Compound  Symmetry  Functional  Predicted band gap [eV]
Ti12FePt3  Cmce  ML-r2SCAN  0.00
Ba$_{6}$Ge$_{2}$F$_{3}$I  C2/m, monoclinic  ML-r2SCAN+rVV10  0.36